{"compound": "InScTe3", "space_group": "R3m", "method": "ML-r2SCAN meta-GGA", "r2SCAN-BTE orientationally averaged lattice thermal conductivity at 300 K in the isotopically pure limit [W/(m·K)]": 4.0}
{"compound": "MnAs2O4", "space_group": "C2", "system": "T = 300 K", "method": "ML-r2SCAN+U+rVV10", "isotopically pure lattice thermal conductivity [W/(m·K)]": 2.01}